Al3 H2 Li1 O6 (R3m), V_O^{0}, O-rich regime by ML-DFT (r2SCAN) -> unrelaxed E_form 6.8 eV
SbRu7 (P-6m2), neutral Sb vacancy, Sb-rich by ML-DFT (r2SCAN) -> unrelaxed E_form 3.06 eV
iridium dioxide (Pa-3), V_Ir^{0}, Ir-rich regime by ML-DFT (r2SCAN) -> unrelaxed E_form 4.97 eV
B2 N3 Re2 Ti3 (I4/mmm), V_Ti^{0}, Ti-rich regime by ML-DFT (r2SCAN) -> unrelaxed E_form 4.81 eV
Mg2 Pd2 Sc1 (P4/nmm), V_Mg^{0}, Mg-rich regime by ML-DFT (r2SCAN) -> unrelaxed E_form 1.66 eV
Ag1 Pd2 Y6 (Immm), V_Ag^{0}, Ag-rich regime by ML-DFT (r2SCAN) -> unrelaxed E_form 1.51 eV
Fe3Al2Co4 (Cmcm), neutral Fe vacancy, Fe-rich by ML-DFT (r2SCAN) -> unrelaxed E_form 2.01 eV
Mo1 O4 Sb1 (Pna2_1), V_O^{0}, O-rich regime by ML-DFT (r2SCAN) -> unrelaxed E_form 4.55 eV
O8 Te1 V2 (Cm), v_O^{0}, O-rich regime by ML-DFT (r2SCAN) -> unrelaxed E_form 2.37 eV
Ca2 P2 Sr1 (P-3m1), V_Ca^{0}, Ca-rich regime by ML-r2SCAN+rVV10 -> unrelaxed E_form 5.3 eV
Bi2 O7 W1 (Cm), V_W^{0}, W-rich regime by ML-DFT (r2SCAN) -> unrelaxed E_form 19.4 eV
Na1 O8 P2 Sb1 (R-3), V_Na^{0}, Na-rich regime by ML-DFT (r2SCAN) -> unrelaxed E_form 6.2 eV